Surrogate-model predictions

* alpha-Al2O3, zirconium substitutional on aluminum paired with the iron interstitial (Zr(Al)–Fe(i)): ML-DFT-HSE06 binding energy (positive if they attract) (Zr_Al(+1) + Fe_i(+1) → Zr_Al–Fe_i(+2)) -0.17 eV
* BeO (space group P63mc), Nb migration by the vacancy mechanism, wurtzite, on Be's site, paired with a vacancy of Be, charge +1: ML-estimated DFT-r2SCAN migration barrier 2.56 eV
* 2H-AlN, sulfur substitutional on nitrogen paired with the cobalt interstitial (S(N)–Co(i)): estimated DFT-HSE06 (remark: shallow levels aren't counted) transition level above valence band (+2/+1) 3.77 eV
* zircon-type HfO4Si, indium substitutional on silicon paired with a hafnium self-interstitial (In(Si)–Hf(i)): estimated DFT-HSE06 binding energy (positive if they attract) (Fermi level at the conduction band's bottom) -0.2 eV
* hexagonal La2O3 (space group P-3m1), P on O's site next to a vacancy of O: ML-DFT-HSE06 binding energy (positive if they attract) (P_O(+1) + v_O(+2) → P_O–v_O(+3)) 0.43 eV
* 2H-MoS2, boron substitutional on molybdenum paired with the manganese interstitial (B(Mo)–Mn(i)): ML-predicted DFT-HSE06 binding energy (positive if they attract) (between neutral defects) 3.99 eV
* AlAs (space group F-43m), Au migration by the interstitial mechanism, zinc-blende, charge +1: surrogate DFT-r2SCAN migration barrier 0.46 eV
* bixbyite In2O3 (space group Ia-3), Ag on In's site next to interstitial O: ML-predicted DFT-HSE06 binding energy (positive if they attract) (Ag_In(-2) + O_i(0) → Ag_In–O_i(-2)) 0.26 eV
* cubic Y2O3 (space group Ia-3), C on O's site next to Mg on Y's site: ML-DFT-HSE06 binding energy (positive if they attract) (C_O(-2) + Mg_Y(-1) → C_O–Mg_Y(-3)) -0.64 eV
* InGaAs2 (space group P-4m2), Fe migration by the interstitial mechanism, ordered zinc-blende, charge 0: surrogate DFT-r2SCAN migration barrier 0.31 eV
* zinc-blende GaP, interstitial ruthenium (Ru(i)) diffusion, q = +1: estimated DFT-HSE06 migration barrier 0.9 eV
* monoclinic HfO2 (space group P21/c), interstitial Li next to interstitial Ni: ML-estimated DFT-HSE06 binding energy (positive if they attract) (Fermi level at mid-gap) -0.13 eV